Predictions of a model fitted to DFT for known or invented materials (not simulated directly).

Formula & Space group & System & Functional & Surface energy [J m-2] \\
\hline
AgGa & Pnma & (011) facet & ML-PBEsol & 0.81 \\